# Estimates from a network trained on simulations for possibly hypothetical materials (not simulated directly)

Crystal  Symmetry  Method  me* [m_e]
Sr11AlP9  P21/m  ML-r2SCAN meta-GGA  1.60
orthorhombic CsH4N3F3  #19  ML-r²SCAN+rVV10  7.5
ScGaO3  P63cm  ML-r2SCAN meta-GGA  0.46
C23H16Se  P-1  ML-r²SCAN+rVV10  4.4